# Machine-learning estimates for possibly hypothetical materials (not first-principles results)

With ML-PBE0, we obtain for MgBe2S3 (C2/c, #15) an estimated E_gap of 4.51 eV.
Calculations on the β-(Al0.125Ga0.875)2O3/β-Al0.75In0.5Ga0.75O3 interface, strained to β-Al0.5Ga1.5O3 (001) with an ML model of a dielectric-dependent hybrid with spin–orbit coupling (remark: this method failed a lab check) yield a valence band offset of β-Al0.25Ga1.75O3 with respect to β-Al0.75In0.5Ga0.75O3 of -0.18 eV.
With ML-r2SCAN+rVV10, we obtain for glassy B2O3–P2O5–CaO (44.5 mol% B2O3, 23.5 mol% P2O5, 31.9 mol% CaO) (remark: a learned potential made the glass) an E-modulus of 50.8 GPa.
With ML-r2SCAN+rVV10 with HSE06 band edges, we obtain for monolayer α-In2Se3 (octahedral In down) contacted by Ir(110) (remark: this method failed a lab check) a φBn of -0.27 eV.
Calculations on the (001) facet of LaPSe3 (P2_12_12_1, #19) with ML-r2SCAN+rVV10 yield a γ_surf of 0.40 J m-2.
Calculations on the InGaAs (In content 6.25%)/GaAsP (P content 18.75%) interface, strained to GaAs (001) with ML-HSE06 with spin–orbit coupling (remark: this method failed a lab check) yield a valence band offset of In0.0625Ga0.9375As with respect to GaAs0.8125P0.1875 of 0.08 eV.
Calculations on a Ti3Cu gate on a-Al2O3 with ML-r2SCAN (remark: a learned potential made the glass) yield an unrelaxed work of adhesion of 3.44 J m-2.
Calculations on ordered Na1.75Li0.25CuS2O8 (P-1, #2) with ML-PBEsol+U (remark: without LO-TO splitting) yield an ω_max(Γ) of 1270 1/cm.
With ML-r2SCAN+rVV10 with HSE06 band edges, we obtain for a NbGe2(0001) (P6_222) contact on KErTe2(0001) (R-3m) (remark: this method failed a lab check; 4f levels left out) a φBn of 1.98 eV.
With ML-r2SCAN+rVV10 with HSE06 band edges, we obtain for K2Te(111) (Fm-3m) on top of Zr3GeO8(001) (I-42m) a valence band offset of K2Te with respect to Zr3GeO8 of 3.30 eV.
With ML-r2SCAN+rVV10, we obtain for monolayer BiOCl contacted by Ti(0001) a rigid work of separation of 5.40 J m-2.
Calculations on Al16SnPb7O40 (R3m, #160) with ML-r2SCAN+U yield an E_form of -2.46 eV/atom.
With ML-r2SCAN+rVV10, we obtain for monolayer GeS contacted by CoSi2(110) a rigid work of separation of 1.81 J m-2.
With ML-r2SCAN, we obtain for PrThPd6 (Fm-3m, #225) a direction-averaged coefficient of linear thermal expansion (CLTE) at 300 K of 11.6 ppm/K.
Calculations on LaScS3 (P2_1/c, #14) with ML-r2SCAN+rVV10 yield a static relative permittivity of 22.1.
With ML-r2SCAN with HSE06's shift, we obtain for glassy Y2O3-Al2O3-In2O3 (molar ratio 46:41:13) (remark: a learned potential made the glass; this method failed a lab check) an estimated Tauc gap energy ET of 4.68 eV.